Estimates, from a fitted model

For each compound: ML-estimated lattice parameter c [Å]; ML-estimated Debye temperature Θ_D [K]; ML-estimated volume modulus [GPa]
lithium zinc silicide LiZnSi (#187) = 8.5, 429, 60
Ba$_{0.4}$Eu$_{0.6}$Sn$_{5}$ intermetallic (#191) = 10.5, 174, 43.6
I4/mmm BRh2Ge2 = 8.1, 350, 176
P31c BaEuCo4O7 = 8.4, 341, 104
NdGa$_{0.93}$P$_{0.882}$N$_{0.098}$ (#109) = 14.5, 312, 85
Mn$_{0.28}$Ru$_{0.72}$ intermetallic (#194) = 6.2, 470, 251
R-3m Ca2BrP = 24.2, 315, 38.6
BaLa$_{0.7}$Nd$_{0.3}$FeCuO$_{5.49}$ (#123) = 10.2, 404, 115
CsSe$_{2}$O$_{2}$ (#139) = 11.4, 145, 14.4
TlSbCl$_{6}$ (#146) = 14.5, 137, 12.4
barium calcium molybdenum oxide Ba$_{0.39}$Ca$_{0.61}$MoO$_{4}$ (#88) = 12.6, 348, 66
rubidium vanadium chloride Rb$_{3}$V$_{2}$Cl$_{9}$ (#194) = 12.0, 178, 16.2
R-3m CsScS2 = 23.6, 291, 51
P31c Re3S7Br7 = 9.2, 153, 16.4
cobalt selenide Co$_{2}$Se$_{3}$ (#148) = 9.4, 320, 92
H$_{6}$TeN$_{2}$Cl$_{2}$ (#128) = 7.4, 218, 13.3